At the ML-r2SCAN meta-GGA level, SnAg₂Tl₂S₄ (space group P4₂/mcm, No. 132) shows a m_e* (DOS) of 0.41 m₀.

According to ML-r²SCAN+rVV10, N₁₃H₂₂O (space group P2₁, No. 4) has a m_e* (DOS) of 6.6 m₀.

According to ML-r²SCAN+rVV10, In₂SrTe₂Br₁₀ (space group R3, No. 146) has a m_e* (DOS) of 4.3 m₀.

At the ML-r2SCAN meta-GGA level, PbCa2HfO6 (space group R3) shows a m_e* (DOS) of 0.72 m₀.

At the ML-r2SCAN meta-GGA level, Fr₃AcAs₂O₈ (space group P3̄m1, No. 164) shows a m_e* (DOS) of 0.40 m₀.

According to ML-r²SCAN+rVV10, BiZnKCl₆ (space group P3̄1c, No. 163) has a m_e* (DOS) of 2.7 m₀.

According to ML-r2SCAN meta-GGA, Fr2Al3In3 (space group R3m) has a m_e* (DOS) of 0.53 m₀.

At the ML-r2SCAN meta-GGA level, TiSrO₂F (space group Pnma, No. 62) shows a m_e* (DOS) of 2.35 m₀.

At the ML-r²SCAN+U level, VCaRb₂F₆ (space group Fm3̄m, No. 225) shows a m_e* (DOS) of 0.44 m₀.

At the ML-r²SCAN+U level, FeLi₃NaSbO₆ (space group C2, No. 5) shows a m_e* (DOS) of 12.8 m₀.

According to ML-r²SCAN+rVV10, BaYAgSe3 (space group C2/m) has a m_e* (DOS) of 0.47 m₀.

According to ML-r2SCAN meta-GGA, Ga₂Na₂GeSe₃S₃ (space group P3̄m1, No. 164) has a m_e* (DOS) of 0.48 m₀.

According to ML-r²SCAN+rVV10, Bi₃LiNa₂O₆ (space group P2₁3, No. 198) has a m_e* (DOS) of 1.62 m₀.

At the ML-r2SCAN meta-GGA level, SrAlGeH (space group P3m1) shows a m_e* (DOS) of 1.17 m₀.

According to ML-r2SCAN meta-GGA, W₆PbY₃Ca₂O₂₄ (space group P1̄, No. 2) has a m_e* (DOS) of 5.1 m₀.

According to ML-r²SCAN+U+rVV10, V₂HgBr₆ (space group C2/m, No. 12) has a m_e* (DOS) of 1.20 m₀.

At the ML-r²SCAN+rVV10 level, KIBr₄ (space group C2/c, No. 15) shows a m_e* (DOS) of 5.6 m₀.

At the ML-r²SCAN+rVV10 level, C12H16Br2N4V (space group P21/c) shows a m_e* (DOS) of 10.4 m₀.

According to ML-r²SCAN+U, HfScP₄O₁₂ (space group C2/c, No. 15) has a m_e* (DOS) of 5.5 m₀.

According to ML-r²SCAN+rVV10, CaRb₂Br₄ (space group I4/mmm, No. 139) has a m_e* (DOS) of 0.39 m₀.

At the ML-r²SCAN+U level, VMn₂NaF₆ (space group R3, No. 146) shows a m_e* (DOS) of 0.51 m₀.

At the ML-r²SCAN+rVV10 level, sodium tantalum chloride (space group P3̄1m, No. 162) shows a m_e* (DOS) of 6.9 m₀.

At the ML-r²SCAN+rVV10 level, AgIn₅Te₆S₂ (space group C2/c, No. 15) shows a m_e* (DOS) of 0.199 m₀.

At the ML-r2SCAN meta-GGA level, Au₂Sr₄CaO₈ (space group I4/mmm, No. 139) shows a m_e* (DOS) of 0.97 m₀.

According to ML-r²SCAN+U, ZnPu₂P₂O₈ (space group C2/c, No. 15) has a m_e* (DOS) of 9.1 m₀.

At the ML-r2SCAN meta-GGA level, Hf₂La₂Ba₃S₁₀ (space group C2/c, No. 15) shows a m_e* (DOS) of 0.89 m₀.

At the ML-r2SCAN meta-GGA level, Li2ZnH4 (space group Pnma) shows a m_e* (DOS) of 1.18 m₀.

According to ML-r²SCAN+rVV10, CdK₂Cl₃F (space group Immm, No. 71) has a m_e* (DOS) of 0.53 m₀.

At the ML-r²SCAN+rVV10 level, ytterbium fluoride (space group Ama2, No. 40) shows a m_e* (DOS) of 26.6 m₀.

At the ML-r²SCAN+rVV10 level, ScAgBaTe₂S (space group P1, No. 1) shows a m_e* (DOS) of 0.92 m₀.

At the ML-r2SCAN meta-GGA level, SrB₄S₇ (space group Pmn2₁, No. 31) shows a m_e* (DOS) of 1.24 m₀.

At the ML-r²SCAN+rVV10 level, PaCs₂I₄Cl₂ (space group C2/m, No. 12) shows a m_e* (DOS) of 11.1 m₀.